Ba<sub>5</sub>Ga<sub>4</sub>Te<sub>4</sub>S<sub>7</sub> (Imm2) was studied in ML-r2SCAN+rVV10 shifted to the HSE06 gap, where its direct absorption onset at α = 10 μm⁻¹ equals 3.30 eV.